| formula | space group | case | method | remark | result |
|---|---|---|---|---|---|
| Fe3GaGe2 | P6/mmm | (10-10) surface | ML-r²SCAN | - | surface energy 1.6 J/m² |
| Ta3Co | Pm-3n | Ta migration by the vacancy mechanism, path: the easiest | ML-r2SCAN on a learned potential's paths | - | migration barrier 0.9 eV |
| Rb2HgCdF6 | Fm-3m | La on Rb's site | ML-r2SCAN with HSE06 band edges | further charges may be stable | transition level above valence band (0/-1) 3.6 eV |
| BeAl₂O₄(101) (olivine structure)/CuAu(101) interface | - | - | ML-r2SCAN+rVV10 with HSE06 band edges | - | electron barrier 5.0 eV |
| Th₂PtAu₃ | P6/mmm | - | ML-GGA-PBEsol | - | formation energy -0.7 eV per atom |
| BiInSe3 | P21/m | at 300 K | ML-r2SCAN+rVV10 | - | isotopically pure lattice thermal conductivity 1.1 W/(m K) |
| ordered Hg₀.₂₅Zn₀.₇₅S | P6₃mc | calculated at 300 K | ML-r2SCAN+rVV10 | - | isotopically pure lattice thermal conductivity 4 W/(m K) |
| Ba₂Sb₂O₆(O₂) | P1̄ | - | ML-r²SCAN | - | estimated band gap 2.8 eV |